Surrogate-model predictions

monoclinic HfO₂, (Ag_Hf + W_Hf) complex by ML-HSE -> binding energy (positive if they attract) (Ag_Hf(-3) + W_Hf(+1) → Ag_Hf–W_Hf(-2)) 0.96 eV
zinc-blende SiGe, defect pair of Ge-site Al and Ge-site vanadium, chemically ordered alloy by ML-predicted HSE (remark: shallow levels aren't counted) -> transition level above valence band (0/-2) 0.81 eV